1. Ni2Th(P2O7)2 [No. 15]: ML-hybrid DFT (HSE06) high-frequency dielectric constant 2.91
2. Sn3Ge3N8 [No. 193]: ML-DFT (r2SCAN) electronic dielectric permittivity ε_el (r2SCAN meta-GGA) 6.24
3. Ge4Te3O [R3c]: ML-HSEsol high-frequency dielectric constant 21.0
4. Cs4Ru(NO2)6 [R-3]: ML-hybrid DFT (HSE06) high-frequency dielectric constant 2.55
5. RbSnF5 [No. 15]: ML-hybrid DFT (HSE06) high-frequency dielectric constant 1.92
6. C24H40O2 [No. 2]: ML-DFT (r2SCAN) electronic dielectric permittivity ε_el (r2SCAN meta-GGA) 2.54
7. FeTi2VO6 [P1]: ML-hybrid DFT (HSE06) high-frequency dielectric constant 5.99
8. K2Ge2O3 [No. 199]: ML-hybrid DFT (HSE06) high-frequency dielectric constant 3.78
9. Rb2ZnH4 [No. 62]: ML-DFT (r2SCAN) electronic dielectric permittivity ε_el (r2SCAN meta-GGA) 2.85
10. stibivanite-2O (VSb2O5): ML-r2SCAN+U and PBEsol+U high-frequency dielectric constant 4.72
11. InS2 [P31]: ML-DFT (r2SCAN) high-frequency dielectric constant 6.63
12. Cr3Sb5O16 [No. 15]: ML-r2SCAN+U and HSE06 high-frequency dielectric constant 4.47